At the ML-DFT-r2SCAN level, SnGaCo2La in I4mm shows an energy of the lowest plasmon mode of 13.5 eV.

According to ML-DFT-r2SCAN, HfGePdFe in F-43m has an energy of the lowest plasmon mode of 16.6 eV.

At the ML-DFT-r2SCAN level, Sc6Ti5Ca3 in Immm shows an energy of the lowest plasmon mode of 11.3 eV.

According to ML-DFT-r2SCAN, Ti2Pd3Ca3 in P63/mmc has an energy of the lowest plasmon mode of 9.4 eV.

According to ML-DFT-r2SCAN, PtNi4V in Cmmm has an energy of the lowest plasmon mode of 12.7 eV.

At the ML-DFT-r2SCAN level, PdNi2AlGd in Pmm2 shows an energy of the lowest plasmon mode of 13.5 eV.

At the ML-DFT-r2SCAN level, CuBaRuNb in Pmmm shows an energy of the lowest plasmon mode of 10.4 eV.

According to ML-DFT-r2SCAN, CuZr5Sn4 in P4/mmm has an energy of the lowest plasmon mode of 15.8 eV.

At the ML-DFT-r2SCAN level, MoSc4N4 in P4/nmm shows an energy of the lowest plasmon mode of 13.8 eV.

According to ML-DFT-r2SCAN, Al3GaIrCa in Pc has an energy of the lowest plasmon mode of 15.4 eV.

At the ML-DFT-r2SCAN level, Ga3NiPt2Au in Ima2 shows an energy of the lowest plasmon mode of 15.5 eV.

At the ML-DFT-r2SCAN level, InRh3Mg2 in P4/mmm shows an energy of the lowest plasmon mode of 15.5 eV.

According to ML-DFT-r2SCAN, SrNiIn2 in Cmcm has an energy of the lowest plasmon mode of 11.3 eV.

At the ML-DFT-r2SCAN level, SnY2SrC in P6_3mc shows an energy of the lowest plasmon mode of 12.2 eV.

At the ML-DFT-r2SCAN level, Ga2Cu5Mg in P6/mmm shows an energy of the lowest plasmon mode of 14.1 eV.

According to ML-DFT-r2SCAN, Ti8AlCrCuMo in Fmmm has an energy of the lowest plasmon mode of 16.7 eV.

At the ML-DFT-r2SCAN level, In2Rh3Y in P-3m1 shows an energy of the lowest plasmon mode of 12.7 eV.

According to ML-DFT-r2SCAN, PtNi2Co in I4/mmm has an energy of the lowest plasmon mode of 19.5 eV.

According to ML-DFT-r2SCAN, Y3As2Te in R3m has an energy of the lowest plasmon mode of 6.6 eV.

At the ML-DFT-r2SCAN level, GaV2Ti in Ama2 shows an energy of the lowest plasmon mode of 17.9 eV.

At the ML-DFT-r2SCAN level, Zn6Ag2Sc in P-3m1 shows an energy of the lowest plasmon mode of 11.7 eV.

According to ML-DFT-r2SCAN, TaRhY in Cmcm has an energy of the lowest plasmon mode of 13.8 eV.

At the ML-DFT-r2SCAN level, Mn3NbTa2 in P4/mmm shows an energy of the lowest plasmon mode of 18.5 eV.

At the ML-DFT-r2SCAN level, La8Si8PPt8N7 in P4/nmm shows an energy of the lowest plasmon mode of 14.5 eV.